BiTmO4 (bismuth thulium oxide) (P2/c) by ML-r2SCAN => hole effective mass 3 m_0